Estimated by a model fitted to DFT

{"formula": "MgAg(110)/Ti2Se(100)", "xc": "ML-estimated r²SCAN+rVV10", "work of separation [J/m²]": 2.1}
{"formula": "magnesium diboride (10-11)/PtCoO2(0001)", "xc": "ML-estimated r²SCAN+rVV10", "work of separation [J/m²]": 5.2}
{"formula": "P6/mmm TaB2(0001) on P4/mmm CoPt(001)", "xc": "ML-estimated r²SCAN+rVV10", "work of separation [J/m²]": 6.1}
{"formula": "Fm-3m Al(100) on P21/m Ta2Se3(10-1)", "xc": "ML-estimated r²SCAN+rVV10", "work of separation [J/m²]": 0.6}
{"formula": "ErMg(100)/ferroelectric orthorhombic zirconia(100)", "xc": "ML-estimated r²SCAN+rVV10", "remark": "this method failed a lab check: work of separation", "work of separation [J/m²]": 3}
{"formula": "strontium polonide (100)/zinc gallium selenide (100)", "xc": "ML-estimated r²SCAN+rVV10", "work of separation [J/m²]": 0.2}
{"formula": "yttrium platinum antimonide (110)/beryllium sulfide (110)", "xc": "ML-estimated r²SCAN+rVV10", "work of separation [J/m²]": 0.9}
{"formula": "I4/mcm CuAl2(211) on Fm-3m NiSi2(111)", "xc": "ML-estimated r²SCAN+rVV10", "work of separation [J/m²]": 2.2}
{"formula": "TbZn(110)/trititanium aluminide (0001)", "xc": "ML-estimated r²SCAN+rVV10", "work of separation [J/m²]": 3}
{"formula": "cobalt disilicide (111)/Co2Al9(101)", "xc": "ML-estimated r²SCAN+rVV10", "work of separation [J/m²]": 3.3}
{"formula": "P-6m2 WC(10-10) on P-62m TaN(10-10)", "xc": "ML-estimated r²SCAN+rVV10", "work of separation [J/m²]": 4.5}
{"formula": "dimolybdenum carbide (101)/Pt3Te4(0001)", "xc": "ML-estimated r²SCAN+rVV10", "work of separation [J/m²]": 2.1}
{"formula": "Pm-3m HfRu(100) on Cmcm TiSi2(001)", "xc": "ML-estimated r²SCAN+rVV10", "work of separation [J/m²]": 4.5}
{"formula": "trinickel phosphide (101)/ThIr5(11-21)", "xc": "ML-estimated r²SCAN+rVV10", "work of separation [J/m²]": 4.2}
{"formula": "nickel(100)/dimolybdenum nitride (101)", "xc": "ML-estimated r²SCAN+rVV10", "work of separation [J/m²]": 4.8}
{"formula": "LiTl(110)/Y2BiO2(001)", "xc": "ML-estimated r²SCAN+rVV10", "work of separation [J/m²]": 1.6}